Neural-network predictions for known or invented materials

PtIn2 (110) surface (space group I4/mcm); ML-r²SCAN; DFT-r2SCAN adsorption energy of atomic sulfur -0.76 eV